Machine-learning estimates, not calculations

- tellurium dioxide (101) grown on Ca₃PN(100): ML-predicted r2SCAN+rVV10 W_sep 2.3 J m-2
- TbHg(110) grown on YbIn(111): ML-predicted r2SCAN+rVV10 W_sep 1.9 J m-2
- Fddd TiGe2(111) on Pnma SrCaSn(100): ML-predicted r2SCAN+rVV10 (remark: this method failed a lab check: work of separation) W_sep 1.2 J m-2
- NbPd₃(001) grown on mercury polonide (110): ML-predicted r2SCAN+rVV10 W_sep 2.5 J m-2
- Fm-3m ScB12(110) on F-43m BN(110): ML-predicted r2SCAN+rVV10 (remark: this method failed a lab check: work of separation) W_sep 2.1 J m-2
- cesium(110) grown on bismuth oxyiodide (001): ML-predicted r2SCAN+rVV10 (remark: this method failed a lab check: work of separation) W_sep 0.7 J m-2
- P2/c InNbO4(010) on Cmc21 Si2N2O(110): ML-predicted r2SCAN+rVV10 W_sep 2.8 J m-2
- bismuth metasilicate (100) grown on praseodymium nitride (100): ML-predicted r2SCAN+rVV10 W_sep 1.7 J m-2
- potassium(110) grown on terbium oxytelluride (103): ML-predicted r2SCAN+rVV10 (remark: this method failed a lab check: work of separation) W_sep 0.6 J m-2
- aluminum(111) on calcium molybdate (001): ML-predicted r2SCAN+rVV10 (remark: this method failed a lab check: a work of adhesion's change between two substrates) W_sep 0.8 J m-2
- tungsten disilicide (101) grown on LaZn₅(0001): ML-predicted r2SCAN+rVV10 W_sep 2.6 J m-2
- Fm-3m Pb(100) on I4/mmm Na4OI2(001): ML-predicted r2SCAN+rVV10 (remark: this method failed a lab check: work of separation) W_sep 0.3 J m-2
- titanium trialuminide (112) grown on dihafnium silicide (101): ML-predicted r2SCAN+rVV10 W_sep 3.1 J m-2
- Ga(010) on W2C(101) (ζ-Fe2N structure): ML-predicted r2SCAN+rVV10 (remark: this method has passed no lab check, and failed one on pairs that react) W_sep 3.1 J m-2
- barium calcium tungstate (110) grown on rubidium auride (100): ML-predicted r2SCAN+rVV10 W_sep 0.7 J m-2
- Fm-3m Al(111) on I41/amd Mo2N(101): ML-predicted r2SCAN+rVV10 W_sep 4.5 J m-2
- P6/mmm NbB2(10-11) on Pnma YF3(010): ML-predicted r2SCAN+rVV10 (remark: this method failed a lab check: work of separation) W_sep 0.6 J m-2
- AgMg(110) on magnesium titanate (101̄4): ML-predicted r2SCAN+rVV10 (remark: this method failed a lab check: a work of adhesion's change between two substrates) W_sep 0.8 J m-2
- zirconium digermanide (010) grown on niobium-germanium(110): ML-predicted r2SCAN+rVV10 W_sep 4 J m-2
- tantalum(110) on nickel germanide (210): ML-predicted r2SCAN+rVV10 (remark: this method has passed no lab check, and failed one on pairs that react) W_sep 3.6 J m-2
- Sr₂Nb₅O₉(001) grown on KErS₂(0001): ML-predicted r2SCAN+rVV10 (remark: this method failed a lab check: work of separation) W_sep 0.4 J m-2
- PdCoO₂(0001) grown on Ti₃InN(111): ML-predicted r2SCAN+rVV10 W_sep 5.5 J m-2
- CuZn(110) on iridium oxide (101): ML-predicted r2SCAN+rVV10 (remark: this method has passed no lab check, and failed one on pairs that react) W_sep 2.5 J m-2
- Ba₃P₄(010) grown on potassium hydride (110): ML-predicted r2SCAN+rVV10 W_sep 0.6 J m-2
- AuZn(100) grown on Ta₂Ni(101): ML-predicted r2SCAN+rVV10 W_sep 4 J m-2
- sodium chloride (110) grown on zinc germanium phosphide (101): ML-predicted r2SCAN+rVV10 W_sep 0.5 J m-2
- rhodium(001) on dititanium nitride (110): ML-predicted r2SCAN+rVV10 (remark: this method has passed no lab check, and failed one on pairs that react) W_sep 4.9 J m-2
- copper aluminum ditelluride (001) grown on molybdenum trioxide (100): ML-predicted r2SCAN+rVV10 W_sep 0.2 J m-2
- dititanium oxide (0001) grown on lanthanum oxysulfide (011̄1): ML-predicted r2SCAN+rVV10 (remark: this method failed a lab check: work of separation) W_sep 1.9 J m-2
- dimolybdenum nitride (100) grown on lead chlorofluoride (001): ML-predicted r2SCAN+rVV10 (remark: this method failed a lab check: work of separation) W_sep 0.8 J m-2
- P6/mmm TaB2(10-12) on Fm-3m PmPo(100): ML-predicted r2SCAN+rVV10 W_sep 2.3 J m-2
- cadmium(0001) on polar orthorhombic hafnia-structured hafnium oxide (100): ML-predicted r2SCAN+rVV10 (remark: this method failed a lab check: a work of adhesion's change between two substrates) W_sep 0.6 J m-2